ML-DFT (r2SCAN) predicts that NbZnInNi9Ag (I-4m2) has an intensity reflection coefficient at 633 nm of 66.4 %. ML-DFT (r2SCAN) predicts that PdZnCa (P-62m) has an intensity reflection coefficient at 550 nm of 67.2 %.